Learned estimates of DFT results for materials that may not exist (not calculations)

When BaRb2CaPt (P4/mmm, tetragonal) is calculated with ML-r2SCAN meta-GGA, the electronic density of states N(EF) with SO coupling is 0.533 per eV per atom. When SrMnGeO5 (P3m1) is calculated with ML-HSEsol, the magnetization is 0.003 T.